Predictions of a model fitted to DFT for real and hypothetical materials:

We ran ML-r2SCAN on the (310) face of Ba2Cu(TaO4)2 (No. 12) (from the bulk band edges) and found that its ionization potential is 5.68 eV.
When the (311) face of BaNi4O8 (No. 15) (from the bulk band edges) is calculated with ML-HSE06, the ionization potential is 6.50 eV.
When the (100) surface of Cs2AgPdCl5 (P4/mmm) (from the bulk band edges) is calculated with ML-HSE06, the ionization potential is 5.51 eV.
When the (110) face of HfZr3O8 (No. 2) (from the bulk band edges) is calculated with ML-HSE06, the ionization potential is 6.77 eV.
We ran ML-HSE06 on the (103) face of strontium fluorochloride (SrClF) (No. 129) (from the bulk band edges) and found that its ionization potential is 7.80 eV.
When the (1-20) face of BaLi3Ag4Pd4F24 (No. 1) (from the bulk band edges) is calculated with ML-r2SCAN, the ionization potential is 7.07 eV.
We ran ML-r2SCAN+rVV10 on the (101) face of cesium tetraiodozincate (Cs2ZnI4) (No. 62) (from the bulk band edges) and found that its ionization potential is 6.04 eV.
We ran ML-HSE06 on the (001) surface of Bi2Fe2Ga2O9 (Pbam) (from the bulk band edges) and found that its ionization potential is 5.51 eV.
We ran ML-r2SCAN on the (100) face of BaRh4Sb2O12 (No. 87) (from the bulk band edges) and found that its ionization potential is 5.15 eV.
We ran ML-r2SCAN on the (010) surface of GeO2 (Pbca) (from the bulk band edges) and found that its ionization potential is 8.80 eV.
We ran ML-r2SCAN on the (11-3) surface of Y2Se3 (P21/m) (from the bulk band edges) and found that its ionization potential is 5.83 eV.
We ran ML-HSE06 on the (100) surface of NdSeCl (P21/c) (from the bulk band edges) (remark: 4f levels left out) and found that its ionization potential is 6.65 eV.